Properties predicted by machine learning for real and hypothetical materials (not calculations)

According to ML-r²SCAN+rVV10 with HSE06 band edges, orthorhombic SrZrO₃(101) on top of Xe(100) has a valence band offset of the film with respect to the substrate of 1.59 eV.
At the ML-r²SCAN+rVV10 with HSE06 band edges level, BaWO₄(001) on top of kesterite Ag₂ZnSnS₄(100) shows a valence band offset of the film with respect to the substrate of -2.06 eV.